- Mg4H10O2 in P21/c: ML-r2SCAN+rVV10 electron density-of-states effective mass 1.01 mₑ